Machine-learning estimates, not calculations

Task: estimate the ML-HSE06 result for a La–Co defect pair (La_Si–Co_i) in 4H-SiC.
Answer: binding energy Eb (energy released on pairing) for La_Si× + Co_i•• ⇌ (La_Si-Co_i)•• 1 eV

Task: estimate the ML-estimated HSE06 result for interstitial N next to interstitial Ni in bixbyite In2O3 [Ia-3].
Answer: binding energy Eb (energy released on pairing) for neutral defects 1.37 eV

Q: What does ML-predicted HSE06 give for an Al–Lu defect pair (Al_Hf–Lu_Hf) in monoclinic HfO2 [P21/c]?
A: The binding energy Eb (energy released on pairing) for neutral defects is 1.52 eV.

Task: estimate the estimated HSE06 result for a Ge–C defect pair (Ge_Al–C_i) in α-Al2O3 [R-3c].
Answer: binding energy Eb (energy released on pairing) for Ge_Al• + C_i• ⇌ (Ge_Al-C_i)•• -0.24 eV

Task: estimate the ML-HSE06 result for an As–Ni defect pair (As_Ti–Ni_i) in tetragonal SrTiO3 [I4/mcm].
Answer: binding energy Eb (energy released on pairing) for As_Ti′ + Ni_i• ⇌ (As_Ti-Ni_i)× 0.35 eV

Task: estimate the ML-estimated HSE06 result for interstitial Fe next to interstitial K in cubic Y2O3 [Ia-3].
Answer: binding energy Eb (energy released on pairing) for Fe_i× + K_i′ ⇌ (Fe_i-K_i)′ 0.38 eV

Task: estimate the ML-HSE06 result for a Li–Si defect pair (Li_B–Si_As) in zincblende BAs.
Answer: binding energy Eb (energy released on pairing) for Li_B′ + Si_As′ ⇌ (Li_B-Si_As)′′ -0.36 eV

Q: What does estimated r2SCAN give for Co migration by the interstitial mechanism in Sc2O3 [Ia-3] (bixbyite, charge 0)?
A: The migration barrier is 0.86 eV.

Q: What does ML-predicted HSE06 give for a P–Ni defect pair (P_Si–Ni_i) in zircon-type HfSiO4?
A: The binding energy Eb (energy released on pairing) for P_Si• + Ni_i• ⇌ (P_Si-Ni_i)•• is -0.3 eV.

Q: What does ML-predicted HSE06 give for a Cr–Cu defect pair (Cr_i–Cu_i) in c-Si (remark: shallow levels aren't counted)?
A: The (0/+) donor level below the conduction band is 0.07 eV.

Q: What does ML-estimated HSE06 give for a Fe–Lu defect pair (Fe_Zr–Lu_Zr) in monoclinic ZrO2 (remark: shallow levels aren't counted)?
A: The (−/0) acceptor level above the valence band is 1.1 eV.

Q: What does estimated HSE06 give for a Si–C defect pair (Si_In–C_i) in ZB InP?
A: The binding energy Eb (energy released on pairing) for Si_In• + C_i•• ⇌ (Si_In-C_i)••• is -0.1 eV.

Task: estimate the ML-predicted HSE06 result for a Sr–H defect pair (Sr_Al–H_i) in wurtzite AlN.
Answer: binding energy Eb (energy released on pairing) for Fermi level at the conduction band minimum -0.23 eV

Task: estimate the ML-estimated HSE06 result for La on Ge's site next to a vacancy of Ge in rutile GeO2 [P42/mnm] (remark: shallow levels aren't counted).
Answer: (−/0) acceptor level above the valence band 1.35 eV

Task: estimate the ML-estimated HSE06 result for a Li–H defect pair (Li_Ti–H_i) in rutile TiO2 [P42/mnm].
Answer: binding energy Eb (energy released on pairing) for neutral defects 3.31 eV

Q: What does estimated HSE06 give for a La–Be defect pair (La_Ga–Be_i) in alpha-GaN?
A: The binding energy Eb (energy released on pairing) for Fermi level in the middle of the gap is 0.41 eV.

Task: estimate the estimated HSE06 result for a Ba–Lu defect pair (Ba_Hf–Lu_Hf) in monoclinic HfZrO4 [Pc] (modeled as an ordered alloy).
Answer: binding energy Eb (energy released on pairing) for neutral defects 0.49 eV

Q: What does ML-predicted r2SCAN give for diffusion of the S_N-v_N complex in orthorhombic Si2N2O [Cmc21] (orthorhombic, q=-2)?
A: The migration barrier is 4.58 eV.

Task: estimate the ML-predicted HSE06 result for an Al–Cu defect pair (Al_Ge–Cu_Ge) in diamond-cubic Ge (remark: shallow levels aren't counted).
Answer: (2−/−) double acceptor level above the valence band 0.19 eV

Task: estimate the estimated HSE06 result for a Ca–Cd defect pair (Ca_Ga–Cd_Ga) in cubic GaP (remark: shallow levels aren't counted).
Answer: (2−/−) double acceptor level above the valence band 0.38 eV

Q: What does surrogate HSE06 give for a F–Mg defect pair (F_O–Mg_Sn) in tetragonal rutile SnO2?
A: The binding energy Eb (energy released on pairing) for neutral defects is 3.07 eV.

Q: What does estimated HSE06 give for a Re–Fe defect pair (Re_W–Fe_i) in 2H-WSe2?
A: The binding energy Eb (energy released on pairing) for neutral defects is 0.43 eV.

Task: estimate the ML-predicted HSE06 result for Ca on Ga's site next to a vacancy of Ga in zinc-blende GaAs [F-43m] (remark: shallow levels aren't counted).
Answer: (−/0) acceptor level above the valence band 0.42 eV

Q: What does ML-predicted HSE06 give for Ca on Ga's site next to P on O's site in β-Ga2O3 [C2/m]?
A: The binding energy Eb (energy released on pairing) for Ca_Ga′ + P_O′ ⇌ (Ca_Ga-P_O)′′ is -0.87 eV.